Surrogate-model predictions

We ran an ML model of the study of adsorption in HSE06+D4 (starting from r²SCAN's structures) on the (22-3) face of bismuth titanium oxide (Bi<sub>2</sub>Ti<sub>2</sub>O<sub>7</sub>) [No. 9] and found that its energy change on fluorine adsorption using the HSE06 hybrid functional with Grimme's D4 dispersion is 0.9 eV.

When the (111) surface of Ta9Ti28B3N39 [P42/mmc] is calculated with ML-RPBE, the RPBE-calculated adsorption energy E<sub>ads</sub> for CO is -1.4 eV.

When the (010) face of Pd<sub>4</sub>Zn<sub>5</sub>Al intermetallic [No. 12] is calculated with an ML model of the study of adsorption in HSE06 (starting from r²SCAN's structures), the energy of adsorption of HCOO from the Heyd–Scuseria–Ernzerhof (HSE06) functional is -1.7 eV.

When the (001) face of Si<sub>2</sub>Sm<sub>5</sub>Te<sub>2</sub> [No. 64] is calculated with an ML model of the study of adsorption in HSE06 (starting from r²SCAN's structures), the energy of hydrogen adsorption with the Heyd–Scuseria–Ernzerhof (HSE06) functional is -1.0 eV.

We ran ML-r²SCAN on the (0001) face of zirconium zinc nitride (ZrZn<sub>4</sub>N<sub>4</sub>) [No. 164] and found that its r2SCAN E<sub>ad</sub>(H<sub>2</sub>O) is -0.6 eV.

We ran ML-RPBE on the (10-11) face of Pt<sub>3</sub>Bi intermetallic [No. 194] and found that its RPBE-calculated adsorption energy E<sub>ads</sub> for OH is 0.7 eV.

When the (001) face of MnFe<sub>2</sub>Ba<sub>3</sub> intermetallic [No. 65] is calculated with ML-RPBE, the adsorption energy of atomic chlorine at the GGA-RPBE level is -2.7 eV.

When the (10-10) face of C<sub>2</sub>Hf<sub>6</sub>N<sub>4</sub>Ta<sub>3</sub> [No. 162] is calculated with ML-RPBE, the adsorption energy of atomic nitrogen at the GGA-RPBE level is -1.8 eV.

When a Ta6ZnB(013) slab [No. 25] is calculated with ML-RPBE, the RPBE-calculated adsorption energy E<sub>ads</sub> for CO is -2.6 eV.

We ran an ML model of the study of adsorption in HSE06+D4 (starting from r²SCAN's structures) on the (110) surface of VCoGa2 [Fm-3m] and found that its energy of adsorption of OH from the D4-corrected HSE06 hybrid functional is -0.8 eV.

We ran ML-r²SCAN on the (0001) face of C<sub>2</sub>GeTi<sub>3</sub> MAX phase and found that its ΔE_F* (r2SCAN) is -3.2 eV.

We ran ML-BEEF-vdW, on RPBE's structures on the (201) face of Pu<sub>2</sub>Au<sub>2</sub>In intermetallic [No. 127] and found that its H adsorption energy (BEEF-vdW) is -0.3 eV.